{"formula": "Ca6Co3TlS12", "sg": "C2", "xc": "ML-r2SCAN+U", "elastic constant C33 [GPa]": 92}
{"formula": "C8H17N3O4", "sg": "P-1", "xc": "ML-r2SCAN+rVV10", "elastic constant C33 [GPa]": 34}
{"formula": "BaGa8LaSr2", "sg": "C2/m", "xc": "ML-DFT-r2SCAN", "elastic constant C33 [GPa]": 90}
{"formula": "ordered Te0.5S0.5Ir2", "sg": "Cmcm", "xc": "ML-r2SCAN+rVV10", "elastic constant C33 [GPa]": 144}
{"formula": "Sc2W5", "sg": "P6_3/mmc", "xc": "ML-DFT-r2SCAN", "elastic constant C33 [GPa]": 319}
{"formula": "BaCl6Pd", "sg": "R-3m", "xc": "ML-DFT-r2SCAN", "elastic constant C33 [GPa]": 53}
{"formula": "Pb3Sc2W", "sg": "C2/m", "xc": "ML-DFT-r2SCAN", "elastic constant C33 [GPa]": 118}
{"formula": "Ca6O12Ru2Sc", "sg": "C2/m", "xc": "ML-DFT-r2SCAN", "elastic constant C33 [GPa]": 257}